Surrogate-model predictions

Compound, Space group, Case, Method, Remark, Result
wurtzite GaN, P63mc, interstitial F next to interstitial K, ML-estimated HSE, shallow levels aren't counted, (2+/1+) charge transition level above the VBM 0.27 eV
zinc-blende InP, -, "Pdᵢ diffusion, q = +1", ML-predicted HSE, -, migration barrier 0.49 eV
zinc-blende BN, -, complex of substitutional As on the B site and a Mn interstitial, surrogate HSE, -, complex binding energy (positive means attraction) for neutral pair from neutral constituents 1.54 eV
4H-SiC, P63mc, Al on Si's site next to Be on C's site, ML-predicted HSE, -, complex binding energy (positive means attraction) for Al_Si⁰ + Be_C¹⁺ -> (Al_Si-Be_C)¹⁺ 1.34 eV
alpha-Al₂O₃, -, complex of substitutional Li on the Al site and substitutional Ti on the Al site, surrogate HSE, -, complex binding energy (positive means attraction) for Li_Al⁰ + Ti_Al¹⁺ -> (Li_Al-Ti_Al)¹⁺ 0.5 eV
zinc-blende AlAs, -, complex of substitutional Nb on the Al site and substitutional Ti on the Al site, ML-HSE, -, complex binding energy (positive means attraction) for Nb_Al²⁺ + Ti_Al¹⁺ -> (Nb_Al-Ti_Al)³⁺ -0.57 eV
tetragonal SrTiO₃, -, complex of substitutional B on the Sr site and substitutional Re on the Ti site, ML-predicted HSE, shallow levels aren't counted, (0/1-) charge transition level above the VBM 3.19 eV
B4 ZnO, -, complex of substitutional F on the O site and substitutional N on the O site, estimated HSE, -, complex binding energy (positive means attraction) for neutral pair from neutral constituents 1.72 eV
sinoite (Si₂N₂O), -, complex of substitutional P on the Si site and a Co interstitial, surrogate HSE, shallow levels aren't counted, (3+/2+) charge transition level above the VBM 0.29 eV
zinc-blende CdTe, -, "vacancy-assisted diffusion of substitutional I on Te sites, q = -1", surrogate r²SCAN, -, migration barrier 1.88 eV
low quartz (SiO₂), -, complex of a vacancy on the O sublattice and a Li interstitial, surrogate HSE, -, complex binding energy (positive means attraction) for V_O⁰ + Liᵢ⁰ -> (V_O-Liᵢ)⁰ 1.42 eV
polar orthorhombic HfO₂, "Pca2₁, No. 29", complex of substitutional Al on the Hf site and a K interstitial, ML-predicted HSE, -, complex binding energy (positive means attraction) for neutral pair from neutral constituents 5.69 eV
ZrO2, P21/c, "Fe migration by the interstitial mechanism, monoclinic, charge +2", surrogate r²SCAN, -, migration barrier 3.09 eV
cubic ZnTe, "F4̄3m, No. 216", complex of substitutional Mg on the Zn site and a vacancy on the Zn sublattice, surrogate HSE, -, complex binding energy (positive means attraction) for Mg_Zn⁰ + V_Zn⁰ -> (Mg_Zn-V_Zn)⁰ 0.21 eV
c-In₂O₃, -, complex of substitutional Y on the In site and a native O interstitial, ML-estimated HSE, -, complex binding energy (positive means attraction) for E_F at midgap 0.48 eV
β-Si3N4, P63/m, P on Si's site next to interstitial Cr, ML-HSE, shallow levels aren't counted, (1+/0) charge transition level below the CBM 3 eV